# Values estimated by a neural network for real and hypothetical materials (not simulated directly)

Calculations on IrCu3Sr6 in P3m1 with ML-DFT (r2SCAN) yield an energy of formation of -0.06 eV/atom.

With ML-r²SCAN+rVV10, we obtain for tetragonal Cu2HgGeS4 (110) with a monoclinic Lu2WO6 (100) overlayer (remark: this method failed a lab check) a work of separation of 0.81 J/m².

Calculations on β-AlIn0.25Ga0.75O3/β-Al0.5In0.5GaO3 on β-Al1.25In0.25Ga0.5O3(001) with an ML model of a dielectric-dependent hybrid+SOC (remark: this method failed a lab check) yield an electron barrier from the first layer into the second of -0.61 eV.

Calculations on Cu2ZnBr4 in I-42m with ML-r²SCAN+rVV10 yield a mean electron mass of 0.28 m_e.

With ML-DFT (r2SCAN), we obtain for Rh4As in P-42_1c a shear modulus of 80 GPa.

Calculations on BaYInSe4 in P2_1/m with ML-r²SCAN+rVV10 yield a mean electron mass of 0.55 m_e.

Calculations on 6H-SiC (0001) with a Hf5Ge3 overlayer with ML-DFT (r2SCAN) yield an interface energy of 1.81 J/m².

With ML-r²SCAN+rVV10 with HSE06 band edges, we obtain for Zr on Zn's site in AgZnInTe3 in Cm (remark: further charges may be stable) a transition level above valence band (0/-1) of 1.16 eV.

With ML-r²SCAN+rVV10, we obtain for fcc Al (110) with a tetragonal BaWO4 (001) overlayer (remark: this method failed a lab check) a work of separation of 0.94 J/m².

With ML-DFT (r2SCAN), we obtain for Zn3(AsO4)2 in P21/c (at 300 K) an isotopically pure lattice thermal conductivity of 1.40 W/(m K).

Calculations on glassy Al30.1B4.7Te4.3O60.9 with ML-DFT (r2SCAN) (remark: a learned potential made the glass) yield a static dielectric constant of 8.8.

With ML-HSE06+SOC, we obtain for the InP/InxAl1−xAs (x = 0.25) heterojunction on a (001) In0.25Al0.75As substrate (remark: this method failed a lab check) an electron barrier from the first layer into the second of 0.53 eV.